# Predictions of a model fitted to DFT for possibly hypothetical materials

At the ML-r²SCAN level, ZrTa4V3Si4 [P42/mnm] shows a magnetic moment of 0.000 μB/atom.